Approximate values from a learned model:

1. La2Mg12Cu7 (space group P-6), (20-21) slab: ML-r2SCAN surface energy σ 0.99 J m-2
2. bismuth(01-12)/1L bismuth oxybromide junction: ML-r²SCAN+rVV10 work of separation without relaxation 0.25 J m-2
3. KLiMgSiS4 (space group Pca21): ML-r²SCAN+rVV10 (remark: without LO-TO splitting) ω_max(Γ) 565 cm-1
4. As13S24Sb38Se7Te18 glass: ML-r²SCAN+D3 (remark: a learned potential made the glass) predicted bandgap without tail states 1.27 eV
5. Li2MgSnS4 (space group Pmn21), (120) surface: ML-r²SCAN+rVV10 surface energy σ 0.48 J m-2
6. Th4Nb4In2Bi2C5 (space group R-3): ML-r2SCAN bulk modulus K 91 GPa
7. ruthenium dioxide (110)/1L tin monoxide junction: ML-r²SCAN+rVV10 work of separation without relaxation 1.58 J m-2
8. GeC (space group R3m), (11-20) surface, from the bulk band edges: ML-HSE06 ionization potential 6.06 eV
9. amorphous Fe71Co12Sr17: ML-r2SCAN (remark: a learned potential made the glass) E_form 0.19 eV atom⁻¹
10. non-crystalline B3Co75P11Zr11: ML-r2SCAN (remark: a learned potential made the glass) dens. 8.07 g/cc
11. Pt2Sn3/H-terminated diamond(110) Schottky junction: ML-r²SCAN with HSE06 band edges (remark: this method failed a lab check) electron Schottky barrier 4.91 eV
12. Hf4InMn2 (space group Cmcm), (130) slab: ML-RPBE ΔE_O (RPBE) -2.88 eV
13. β-(In0.125Ga0.875)2O3/β-(In0.25Ga0.75)2O3 heterostructure on β-Al0.5Ga1.5O3(−201): an ML model of a dielectric-dependent hybrid+SOC (remark: this method failed a lab check) conduction band lineup (β-In0.5Ga1.5O3 measured from β-In0.25Ga1.75O3) -0.15 eV
14. As4S6 (space group P2_1/c), (010) slab: ML-r²SCAN+rVV10 ionization potential 6.00 eV
15. Hg12Zn6WO17 (space group Cm): ML-r2SCAN predicted energy band gap 0.24 eV
16. P8Co3O8 (space group C2/m): ML-r2SCAN bulk modulus K 54 GPa